Machine-learning estimates, not calculations

At the ML-estimated HSE06 hybrid DFT level, a defect pair of an interstitial Ni atom and Si incorporated on the O sublattice (Ni_i–Si_O) in o-hafnium(IV) oxide in Pca21 (remark: shallow levels aren't counted) shows an Ec − ε(4+/6+) of 3.88 eV.